This document contains no calculations or measurements, only machine-learned estimates of what each named method would give. Some random noise has been added.

System: the palladium interstitial at the junction of Pt (fcc) and SiGe(110) (remark: an idealized interface); functional: ML-DFT (r2SCAN); interface segregation energy: -2.1 eV.
In this work, the segregation energy per dopant atom for substitutional selenium where TiAl meets Si(111) (remark: an idealized interface) at the ML-DFT (r2SCAN) level is -2.68 eV.
Property: bulk-to-interface transfer energy (dopant energy at the best interface site minus that in the semiconductor); system: the ZrSi/Ge(110) heterointerface hosting the Zn_Ge substitutional defect (remark: an idealized interface); ML-DFT (r2SCAN) value: -1.37 eV.
If you need the interface segregation energy (referenced to the dopant inside the semiconductor, negative if the best interface site attracts it) for aluminum on a host lattice site placed at the TiNi2Ga (relaxed from COD 1522461)-on-SiGe(001) interface (remark: an idealized interface), ML-DFT (r2SCAN) gives -0.73 eV.
Turning to Er3Si5 on Si(110) with the chlorine interstitial at the interface (remark: an idealized interface), the ML-DFT (r2SCAN) interface segregation energy (referenced to the dopant inside the semiconductor, negative if the best interface site attracts it) amounts to -4.77 eV.
Density functional theory with ML-DFT (r2SCAN) puts the segregation energy (dopant energy at the best interface site minus that inside the semiconductor) for substitutional sulfur in the interfacial region of Ni2Si (Co2Si type)/Ge(110) (remark: an idealized interface) at about -2.31 eV.
For the segregation energy (final minus initial energy as the dopant leaves the semiconductor interior for the best interface site) of a single molybdenum interstitial at the plane of contact between alpha-FeSi2 and Si(001) (remark: an idealized interface), ML-DFT (r2SCAN) yields -2.6 eV.
In ML-DFT (r2SCAN), the segregation energy (negative when the best interface site is more stable than a site inside the semiconductor) associated with a single vanadium interstitial at the a-ScTaO4/Si(001) interface (remark: an idealized interface; a learned potential made the glass) is -1.3 eV.
ML-DFT (r2SCAN) | an interstitial ruthenium atom at the junction of CuAl2 and Ge(110) (remark: an idealized interface) | dopant segregation energy (best interface site relative to the semiconductor interior, negative if the interface is preferred) | about -4.1 eV
In the ML-DFT (r2SCAN) description of aluminum occupying one Si site at the buried interface of Ru (hcp)-covered Si(111) (remark: an idealized interface), the interface segregation energy (referenced to the dopant inside the semiconductor, negative if the best interface site attracts it) is about -1.57 eV.
For interstitial zinc where CoSi2 meets Si(111) (remark: an idealized interface), the bulk-to-interface transfer energy (dopant energy at the best interface site minus that in the semiconductor) expected from ML-DFT (r2SCAN) is -0.61 eV.
With exchange and correlation described by ML-DFT (r2SCAN), the best-site segregation energy for the NbC (rock salt)/Si(001) heterointerface hosting iron at an interstitial site (remark: an idealized interface) is about -3.35 eV.
System: the ruthenium interstitial in the interfacial region of ScNi2Ga (relaxed from COD 1523490)/Si(001) (remark: an idealized interface); functional: ML-DFT (r2SCAN); interface segregation energy (referenced to the dopant inside the semiconductor, negative if the best interface site attracts it): -2.4 eV.
For the tungsten interstitial where Nb3Rh meets Si(110) (remark: an idealized interface), the ML-DFT (r2SCAN) dopant segregation energy is -2.4 eV.
